Rough figures, taken from calculations and perturbed at random

4H-SiC, Be_Si-P_C pair | approximate HSE06 | binding energy (positive if they attract) (Be_Si(0) + P_C(+1) → Be_Si–P_C(+1)): 0.58 eV
monoclinic HfO2 (space group P21/c), Ca at a site normally held by Hf with S occupying one O site as its nearest neighbour | approximate HSE06 | binding energy (attraction positive) for Ca_Hf(-2) + S_O(+4) → Ca_Hf–S_O(+2): 2.62 eV
InGaZnO4 (space group P2/m), Ga on Zn's site next to Ga on Zn's site, an ordered alloy | approximate HSE06 | E_B (neutral): -0.37 eV
β-Ga2O3 (space group C2/m), complex of a Li atom occupying a Ga site and an extra, interstitial H atom | approximate HSE06 (remark: the host may rearrange around Li_Ga–H_i(+2)) | binding energy (positive if they attract) (Li_Ga(+1) + H_i(+1) → Li_Ga–H_i(+2)): 0.51 eV
HfZrO4 (space group Pc), one Sr atom in place of a host Hf atom directly beside substitutional La on the Zr site, an ordered alloy | approximate HSE06 (remark: the host may rearrange around La_Zr–Sr_Hf(+2); the host may rearrange around La_Zr–Sr_Hf(+1)) | +2/+1 ionization level above the VBM: 0.53 eV
cubic Y2O3 (space group Ia-3), first-neighbour pair formed by a single Si atom replacing Y and substitutional Si on the Y site | approximate HSE06 (remark: the host may rearrange around Si_Y–Si_Y(+4)) | position of the +4/+3 level above the VBM: -0.3 eV
rutile SnO2, Ga_Sn substitutional defect and Ta occupying one Sn site on neighbouring sites | approximate HSE06 | binding energy of the pair in charge state 0: 0.71 eV
alpha-Al2O3 (space group R-3c), Ga_Al-V_O complex | approximate HSE06 | binding energy of the complex formed via Ga_Al(0) + v_O(+2) → Ga_Al–v_O(+2): 0.46 eV